Predictions of a model fitted to DFT for possibly hypothetical materials (not calculations).

With ML-r2SCAN+rVV10, we obtain for RaClF [No. 129] a valence-band hole effective mass of 3.3 m_e.